Estimated by a model fitted to DFT

Formula & Theory & Remark & Result \\
\hline
tetragonal K$_{2}$PdCl$_{4}$(100)/cubic ZnSe(111)A & ML-estimated r2SCAN+rVV10 & - & interface separation energy 0.26 J/m² \\
Sb(0001) on Mo2C(101) (ζ-Fe2N structure) & ML-estimated r2SCAN+rVV10 & this method has passed no lab check, and failed one on pairs that react & work of interfacial separation per unit area 1.99 J/m² \\
cubic RuAl(110)/hexagonal YB$_{2}$(10$\bar{1}$1) & ML-estimated r2SCAN+rVV10 & - & interface separation energy 3.37 J/m² \\
cubic Ir(100)/TaN(10$\bar{1}$0) (P$\bar{6}$m2) & ML-estimated r2SCAN+rVV10 & - & interface separation energy 3.34 J/m² \\
AuCu3-type TmIn$_{3}$(111)/tetragonal Ni$_{2}$B(110) & ML-estimated r2SCAN+rVV10 & - & interface separation energy 3.31 J/m² \\
Ca(001) on LaOCl(001) (matlockite structure) & ML-estimated r2SCAN+rVV10 & this method failed a lab check: a work of adhesion's change between two substrates & work of interfacial separation per unit area 0.45 J/m² \\
cubic MgAg(100)/rhombohedral Ba$_{2}$PCl(10$\bar{1}$4) & ML-estimated r2SCAN+rVV10 & this method failed a lab check: work of separation & interface separation energy 0.88 J/m² \\
tetragonal Pd$_{4}$Se(100)/kesterite Cu$_{2}$ZnSnS$_{4}$(001) & ML-estimated r2SCAN+rVV10 & this method failed a lab check: work of separation & interface separation energy 1.91 J/m² \\
tetragonal FeNi(101)/tetragonal BaTe$_{2}$(112) & ML-estimated r2SCAN+rVV10 & this method failed a lab check: work of separation & interface separation energy 1.61 J/m² \\
tetragonal KN$_{3}$(112)/orthorhombic PdSe$_{2}$(001) & ML-estimated r2SCAN+rVV10 & - & interface separation energy 0.31 J/m² \\
orthorhombic ScGe$_{2}$(010)/hexagonal AlB$_{2}$(10$\bar{1}$1) & ML-estimated r2SCAN+rVV10 & - & interface separation energy 2.22 J/m² \\
cubic Pd$_{3}$Sn(100)/cubic BaS(100) & ML-estimated r2SCAN+rVV10 & this method failed a lab check: work of separation & interface separation energy 1.37 J/m² \\
FeB-type ZrGe(110)/cubic PbTiO$_{3}$(100) & ML-estimated r2SCAN+rVV10 & this method failed a lab check: work of separation & interface separation energy 1.61 J/m² \\
cubic CsAu(110)/rhombohedral Sr$_{2}$NBr(10$\bar{1}$4) & ML-estimated r2SCAN+rVV10 & - & interface separation energy 0.47 J/m² \\
ZrSi2-type HfGe$_{2}$(021)/fluorite-type NiSi$_{2}$(110) & ML-estimated r2SCAN+rVV10 & - & interface separation energy 1.64 J/m² \\
rhombohedral Zr$_{3}$O(11$\bar{2}$3)/hexagonal Co(10$\bar{1}$0) & ML-estimated r2SCAN+rVV10 & - & interface separation energy 4.2 J/m² \\